Inset: SrCaTm<sub>2</sub>O<sub>5</sub>; ML-estimated static dielectric constant ε_s = 18.0.

Inset: Mg<sub>2</sub>P<sub>0.99</sub>As<sub>1.01</sub>O<sub>7</sub> (C2/m, #12); ML-estimated static dielectric constant ε_s = 10.4.